Estimates for ideal, clean interfaces

crystal  functional  remark  result
P63/mmc Hf(0001) on I4/mmm TiGa3(112)  ML-r2SCAN+rVV10  -  separation work 3.55 J/m^2
Fd-3m PrMg2 (100) covered by Fm-3m Fe3Al (100)  ML-r2SCAN+rVV10  -  separation work 2.99 J/m^2
P63/mmc Nb2AlC(0001) on P63/mmc Nd(0001)  ML-r2SCAN+rVV10  -  separation work 3.06 J/m^2
P42/nmc HgI2 (001) covered by Pm-3m NbIr3 (100)  ML-r2SCAN+rVV10  this method failed a lab check: work of separation  separation work 1.91 J/m^2
TiN (001)/BeO (10−10) (wurtzite type)  ML-r2SCAN+rVV10  this method failed a lab check: a work of adhesion's change between two substrates  ideal work of separation (W_sep) 0.74 J/m^2
Cmc21 Al4CO4 (110) covered by Fm-3m CaF2 (111)  ML-r2SCAN+rVV10  -  separation work 1.32 J/m^2
R-3m Bi2Se3 (0001) covered by P43212 ZnP2 (001)  ML-r2SCAN+rVV10  -  separation work 0.35 J/m^2
Fm-3m NbN(100) on Pm-3m HoTl(110)  ML-r2SCAN+rVV10  -  separation work 2.03 J/m^2
I41/amd GdVO4 (100) covered by P42/mnm CrO2 (110)  ML-r2SCAN+rVV10  this method failed a lab check: work of separation  separation work 1.48 J/m^2
P63/mmc CaIn2P2 (0001) covered by P42/mnm Ti2N (110)  ML-r2SCAN+rVV10  this method failed a lab check: work of separation  separation work 2.81 J/m^2
P-62m Pd2Si (11-21) covered by P4/mmm FePt (101)  ML-r2SCAN+rVV10  -  separation work 3.46 J/m^2
I-4 ZnGa2Se4 (100) covered by P4/mmm FePt (100)  ML-r2SCAN+rVV10  this method failed a lab check: work of separation  separation work 1.37 J/m^2